Estimates for ideal, clean interfaces

Within estimated r2SCAN+rVV10, P63/mcm Hf5Ge3(0001) on P-3m1 ZrTe2(0001) is found to have a work per unit area to separate the interface into two free surfaces of 1.6 J m⁻². Within estimated r2SCAN+rVV10, a Li(110)/CuAu$_{3}$(111) junction is found to have a work per unit area to separate the interface into two free surfaces of 2.4 J m⁻². a SrTl(111)/In(110) junction was studied in estimated r2SCAN+rVV10, where its work per unit area to separate the interface into two free surfaces equals 1.4 J m⁻². Os(0001) on Re-ended ReB2(0001) (rhenium diboride structure) was studied in estimated r2SCAN+rVV10 (remark: this method has passed no lab check, and failed one on pairs that react), where its reversible work per unit area to separate the interface into two free surfaces equals 6.7 J m⁻². a Cu$_{3}$Au(100)/Ac(110) junction was studied in estimated r2SCAN+rVV10, where its work per unit area to separate the interface into two free surfaces equals 2.5 J m⁻². Within estimated r2SCAN+rVV10, an Ag$_{2}$BaSnS$_{4}$(001)/HgI$_{2}$(001) junction is found to have a work per unit area to separate the interface into two free surfaces of 0.2 J m⁻². Within estimated r2SCAN+rVV10, an InTe(110)/Cu$_{2}$CdGeTe$_{4}$(110) junction (remark: this method failed a lab check: work of separation) is found to have a work per unit area to separate the interface into two free surfaces of 0.6 J m⁻². a Ti$_{3}$AlN(110)/LaCuOS(102) junction was studied in estimated r2SCAN+rVV10 (remark: this method failed a lab check: work of separation), where its work per unit area to separate the interface into two free surfaces equals 2.3 J m⁻². Ru(0001) bonded to Nb-ended aluminium diboride-type NbB$_{2}$(0001) was studied in estimated r2SCAN+rVV10 (remark: this method has passed no lab check, and failed one on pairs that react), where its reversible work per unit area to separate the interface into two free surfaces equals 6.1 J m⁻². Within estimated r2SCAN+rVV10, a NiGe(001)/Ta$_{5}$N$_{6}$(10$\bar{1}$0) junction is found to have a work per unit area to separate the interface into two free surfaces of 3 J m⁻². Ba(110) bonded to ruthenium diboride-type OsB$_{2}$(110) was studied in estimated r2SCAN+rVV10 (remark: this method has passed no lab check, and failed one on pairs that react), where its reversible work per unit area to separate the interface into two free surfaces equals 2 J m⁻². P63/mmc Ta2GaC(0001) on Fd-3m ZrW2(111) was studied in estimated r2SCAN+rVV10, where its work per unit area to separate the interface into two free surfaces equals 6.6 J m⁻². Pm-3m FeNi3(110) on Pbcn V2C(010) was studied in estimated r2SCAN+rVV10, where its work per unit area to separate the interface into two free surfaces equals 4.6 J m⁻². Within estimated r2SCAN+rVV10, a Cr$_{2}$AlC(0001)/Al$_{6}$Ge$_{5}$(10$\bar{1}$1) junction (remark: this method failed a lab check: work of separation) is found to have a work per unit area to separate the interface into two free surfaces of 3.5 J m⁻². Within estimated r2SCAN+rVV10, a BaZrO$_{3}$(110)/CsCl(110) junction is found to have a work per unit area to separate the interface into two free surfaces of 0.8 J m⁻². a ScNi$_{2}$(110)/RbCl(110) junction was studied in estimated r2SCAN+rVV10 (remark: this method failed a lab check: work of separation), where its work per unit area to separate the interface into two free surfaces equals 0.8 J m⁻². Cu(111) bonded to Hf-ended orthorhombic perovskite-type SrHfO$_{3}$(010) was studied in estimated r2SCAN+rVV10 (remark: this method failed a lab check: a work of adhesion's change between two substrates), where its reversible work per unit area to separate the interface into two free surfaces equals 1.2 J m⁻².